crystal	space group	case	functional	remark	result
MgB9N (0001) (R-3m) with a barium dititanate (10-1) (C2) overlayer	-	-	ML-r²SCAN+rVV10 with HSE06 band edges	-	valence band discontinuity ΔEv (positive if higher in the film) -2.3 eV
In2O3 (indium oxide)	P2_1/c, No. 14	(0 1 0)-oriented surface, from the bulk band edges	ML-r²SCAN+rVV10	-	ionization potential (IP) 7.0 eV
Ag3Al on amorphous HfO2 with 2 O/nm² between them	-	-	ML-r²SCAN	a learned potential made the glass	work of separation with slabs frozen at the interface geometry 2.6 J/m2
amorphous Si63Ti17B16Na4 oxide	-	-	ML-r²SCAN+rVV10	a learned potential made the glass	E_form -2.9 eV per atom
GeSb2S4	R3m, No. 160	(11-23)-oriented surface, from the bulk band edges	ML-r²SCAN	-	ionization potential (IP) 4.8 eV
Hg0.125Mg0.875Se0.25Te0.75/indium antimonide, strained to CdTe (110)	-	-	ML-HSE06 + spin-orbit coupling	this method failed a lab check	valence band discontinuity ΔEv (positive if higher in the first layer) -1.3 eV
SrZr3SnP6O24	P3m1, No. 156	at T = 300 K	ML-r²SCAN	-	isotopically pure lattice thermal conductivity 0.9 W/(m·K)
hafnium oxide Hf6O7	R-3, No. 148	-	ML-r²SCAN	-	ΔEf -3.0 eV per atom
a-SiO2-B2O3-ZrO2 (molar ratio 55.4:20.5:24.1)	-	-	ML-r²SCAN with HSE06's shift	a learned potential made the glass; this method failed a lab check	predicted Tauc bandgap Eg 6.0 eV
La6Y2ZrZn2Ag12Pd	R-3m	-	ML-r²SCAN	-	plasma frequency 3.0 eV
Pd-Bi compound PdBi2	I4/mcm, No. 140	(Pd_Bi + Bi_Pd) defect complex, charge: 0	ML-r²SCAN	-	close anti-site pair energy 2.1 eV
CsMg2Nb2InN6	Cm	-	ML-r²SCAN+rVV10	-	mh 1.9 m0